Machine-learning estimates for materials that may not exist (not calculations).

formula	functional	remark	total dielectric constant (electronic + ionic)
a-Te-Ge-Ti-O (cation ratio Te:Ge:Ti = 73:21:6)	ML-r²SCAN	a learned potential made the glass	18.5
amorphous lanthanum niobium boron oxide (Nb/(La+Nb+B) = 0.32, B/(La+Nb+B) = 0.31)	ML-r²SCAN	a learned potential made the glass	17.4
amorphous Ti64Hf32S4 oxynitride with 50% N	ML-r²SCAN	a learned potential made the glass	31.6
amorphous Au59Al41 oxide	ML-r²SCAN	a learned potential made the glass	11.7
amorphous aluminum lutetium magnesium lanthanum oxide (Lu/(Al+Lu+Mg+La) = 0.18, Mg/(Al+Lu+Mg+La) = 0.13, La/(Al+Lu+Mg+La) = 0.08)	ML-r²SCAN	a learned potential made the glass	11.2
a-Si-Ta-C (33 at.% Ta and 11 at.% C, balance Si, 2.666 g/cc)	ML-r²SCAN	a learned potential made the glass	19.2
amorphous gallium zinc zirconium oxide (Zn/(Ga+Zn+Zr) = 0.42, Zr/(Ga+Zn+Zr) = 0.03)	ML-r²SCAN	a learned potential made the glass	12.3
amorphous indium zinc tungsten oxide (Zn/(In+Zn+W) = 0.3, W/(In+Zn+W) = 0.1)	ML-r²SCAN	a learned potential made the glass	16.8